Estimated by a model fitted to DFT

| compound | space group | system | functional | remark | result |
|---|---|---|---|---|---|
| bixbyite In2O3 | Ia-3 | nearest-neighbour pair of an interstitial Li atom and an interstitial Co atom | surrogate HSE06 | shallow levels aren't counted | +3/+2 level relative to the VBM 1.59 eV |
| monoclinic HfO2 | - | Hf_O-Y_Hf pair | ML-HSE06 | - | binding energy of the pair in charge state -2 0.15 eV |
| m-ZrO2 | - | Fe_i-O_i pair | ML-HSE06 | shallow levels aren't counted | charge transition level (+4/+3) below the conduction band minimum 4.8 eV |
| wurtzite GaN | - | complex of the Ga vacancy and a Cl atom at an interstitial site | estimated HSE06 | - | association energy for v_Ga(-3) + Cl_i(+1) → v_Ga–Cl_i(-2) 4.17 eV |
| wurtzite ZnO | P63mc | C_Zn-S_O pair | ML-estimated HSE06 | shallow levels aren't counted | position of the +2/0 level above the VBM 2.12 eV |
| β-Si3N4 | - | Ag on Si's site next to Ta on Si's site | ML-predicted HSE06 | - | binding energy evaluated at mid-gap 2.05 eV |
| gallium phosphide | - | Se atom occupying a P lattice site adjacent to vanadium in an interstitial position | ML-HSE | - | binding energy of the complex for (Se_P-vanadium_i)¹⁺ formed from Se_P¹⁺ + vanadium_i⁰ (positive if bound) 0.18 eV |
| rutile SnO2 | - | Ni atom at an interstitial site beside Fe replacing a Sn atom | ML-predicted HSE06 | shallow levels aren't counted | thermodynamic +1/0 level above the valence band 2.55 eV |
| zinc-blende SiGe | - | nearest-neighbour pair of the C interstitial and the Si monovacancy, an ordered alloy | surrogate HSE06 | - | binding energy of the -2 complex 2.26 eV |
| anatase TiO2 | - | Mg on Ti's site next to Si on Ti's site | surrogate HSE06 | - | neutral binding energy 0.6 eV |
| GeO2 | P42/mnm | Fe migration by the vacancy mechanism, rutile, on Ge's site, paired with a vacancy of Ge, charge -4 | surrogate HSE06 | - | migration barrier 2.65 eV |
| diamond cubic Si | - | interstitial silicon adjacent to a vanadium interstitial | ML-predicted hybrid DFT (HSE06) | - | binding energy for Si$_{\mathrm{i}}^{0}$ + vanadium$_{\mathrm{i}}^{+}$ → (Si$_{\mathrm{i}}$–vanadium$_{\mathrm{i}}$)$^{+}$ (isolated defects minus complex) 2.25 eV |
| alpha-Al2O3 | - | nearest-neighbor pair of Ti substituting for Al and Be substituting for Al | surrogate HSE06 | - | binding energy of the pair in charge state -2 -0.37 eV |
| Hf0.5Zr0.5O2 in hafnia's polar orthorhombic form, with Hf and Zr in alternate (001) planes | - | Ag on Zr's site next to Mg on Hf's site | estimated HSE06 | - | pair binding energy (Ag_Zr(-1) + Mg_Hf(-1) → Ag_Zr–Mg_Hf(-2)) 0.83 eV |
| 4H-SiC | - | Se at a site normally held by Si and Cr at an interstitial site side by side | ML-HSE06 | - | binding energy (positive if they attract) (Se_Si(0) + Cr_i(0) → Se_Si–Cr_i(0)) 1.22 eV |
| MgO | - | +4 state of interstitial Ge atoms, rock-salt | ML-r2SCAN | - | migration barrier 2.37 eV |
| cubic Y2O3 | Ia-3 | Ca on Y's site next to P on Y's site | surrogate HSE06 | shallow levels aren't counted | +2/+1 level relative to the VBM 0.53 eV |
| wurtzite BeO | - | Re occupying one Be site and S on the O sublattice on neighbouring sites | estimated HSE06 | shallow levels aren't counted | transition level for -2/-3 relative to the VBM 8.86 eV |
| La2O3 | P-3m1 | substitutional Cu on the La sublattice diffusing with a La vacancy [-5], hexagonal | ML-predicted HSE06 | - | activation energy for migration 1.31 eV |
| CdTe | F-43m | Zr interstitial in charge state +2, zinc-blende | ML-r2SCAN | - | diffusion barrier 1.17 eV |
| bulk 2H-WSe2 | - | nearest-neighbour configuration of one Cd atom in place of a host W atom and Nb occupying one W site | estimated HSE06 | shallow levels aren't counted | -1/-2 charge-state transition energy above the VBM 0.83 eV |
| zinc-blende ZnSe | F-43m | Se vacancy with substitutional Al on the Zn site as its nearest neighbour | ML-predicted HSE06 | - | binding energy of the +1 complex 0.03 eV |
| zinc-blende GaAs | F-43m | P on Ga's site next to a vacancy of As | ML-estimated HSE06 | shallow levels aren't counted | transition level above valence band (+2/+1) 0.15 eV |
| monoclinic Ga2O3 | - | Li at a Ga site paired with interstitial Ga | ML-HSE06 | - | binding energy (positive if they attract) (Li_Ga(0) + Ga_i(+3) → Li_Ga–Ga_i(+3)) 2.19 eV |
| alpha-quartz SiO2 | P3221 | single Al atom replacing Si with one O atom in an interstitial position as its nearest neighbour | ML-estimated HSE06 | shallow levels aren't counted | -1/-3 charge-state transition energy above the VBM 5.19 eV |
| AlAs | F-43m | migration of interstitial Co, zinc-blende, charge 0 | ML-estimated r2SCAN | - | migration energy 0.42 eV |
| wurtzite AlN | P63mc | As on N's site next to Y on Al's site | surrogate HSE06 | shallow levels aren't counted | +1/0 level below the conduction band minimum 4.01 eV |
| ZnTe | F-43m | -1 state of the Al interstitial, zinc-blende | estimated r2SCAN | - | migration barrier 0.89 eV |
| bixbyite Sc2O3 | - | N on O's site next to P on O's site | ML-estimated HSE06 | shallow levels aren't counted | (+2/0) level measured from the valence band maximum 3.04 eV |
| Pt | Fm-3m | vacancy-mediated Co_Pt (V_Pt partner), fcc | ML-predicted r2SCAN | - | kinetic barrier to long-range diffusion 1.3 eV |
| CaF2 | Fm-3m | single Cl interstitial with a single Zn atom replacing Ca as its nearest neighbour | ML-predicted HSE06 | - | binding energy for Zn_Ca(+1) + Cl_i(+1) → Zn_Ca–Cl_i(+2) 0.5 eV |
| ceria (CeO2) | Fm-3m | nearest-neighbor pair of the oxygen vacancy and rhenium on the cerium site | ML-estimated HSE06 | - | energy released by the reaction Re_Ce(+1) + v_O(+2) → Re_Ce–v_O(+3) 0.23 eV |